Estimated by a model fitted to DFT

We ran ML-predicted r2SCAN+rVV10 on a film of cubic Bi4Si3O12(110) on rhombohedral IrF3(10-14) and found that its separation work is 2.14 J/m².